These calculated values have been blurred a little, so none is exact.

Our approximate HSE06 with spin–orbit coupling estimate of the electron barrier from the first layer into the second for the AlAs$_{1-x}$P$_{x}$ (x = 0.3125)/In$_{x}$Al$_{1-x}$P (x = 0.625) heterojunction, (001) orientation, at the in-plane lattice constant of GaP$_{0.8125}$Sb$_{0.1875}$ is 0.13 eV.
For the GaAs/Ge(001) heterojunction with P replacing an interfacial Ge atom (1.55×10¹⁴ per cm²), the approximate DFT (r2SCAN) energy relative to the main interface site (in place of Ge, in the first atomic layer of Ge) is about 0.46 eV.
Here the hole barrier from the lower sheet into the upper for PtTeSe on Mo0.25W0.75S2 (remark: this method failed a lab check: barrier for holes) is given by approximate r²SCAN+rVV10 with HSE06 band edges as about -0.53 eV.
What does approximate LDA (Quantum ESPRESSO, on a learned potential's structure, mesh ang: 32) give for the segregation energy per defect of a (10$\bar{1}$3) Ru GB with S solute occupying the substitutional site with more free volume? about -0.9 eV.
For the unrelaxed work of separation for largely disordered Pb3Ru on amorphous Al2O3 with 7 O/nm² between them (remark: a learned potential made the glass), the approximate DFT (r2SCAN) value is about 2.38 J/m².
As for Sb on Ge's site next to Si on Ge's site in rutile GeO2 (P42/mnm), the binding energy (positive if they attract) (Sb_Ge(+1) + Si_Ge(0) → Sb_Ge–Si_Ge(+1)) with approximate hybrid DFT (HSE06) comes out at -0.2 eV.
With exchange and correlation described by approximate DFT (r2SCAN), the binding energy (positive if they attract) (In_Si(-1) + v_Si(+1) → In_Si–v_Si(0)) for an In-vacancy complex ($\mathrm{In_{Si}}$–$\mathrm{Vac_{Si}}$) in Si is about 2.5 eV.
In the approximate DFT (r2SCAN) description of migration of the $\mathrm{Mo_{Ta}}$–$\mathrm{Vac_{Ta}}$ pair in Ta (Im$\bar{3}$m, cubic, bcc), the migration barrier (in all three dimensions) is about 1.4 eV.
